Rough figures, taken from calculations and perturbed at random

We ran approximate r2SCAN on S_O–V_O pair in the 0 charge state in rock-salt MgO and found that its migration energy (in all three dimensions) is 5.37 eV.

We ran approximate HSE06 on the Al_Ge-N_Ge pair in α-Ge and found that its thermodynamic charge transition level (0/-2) from the valence band is 1.13 eV.

We ran approximate HSE06 on the C_O-Hf_Si pair in alpha-quartz SiO2 (space group P3221) (remark: C_O–Hf_Si(+4) can rearrange into a lower defect; C_O–Hf_Si(+4) has rearranged away from the named sites; C_O–Hf_Si(+4) may not be converged; C_O–Hf_Si(+3) has rearranged away from the named sites; C_O–Hf_Si(+3) may not be converged; the host may rearrange around C_O–Hf_Si(+3); the host may rearrange around C_O–Hf_Si(+4)) and found that its +4/+3 level relative to the VBM is 0.44 eV.

We ran approximate HSE06 on a B atom occupying a Ga site next to interstitial H in wurtzite GaN (space group P63mc) and found that its energy released by the reaction B_Ga(0) + H_i(+1) → B_Ga–H_i(+1) is 1.63 eV.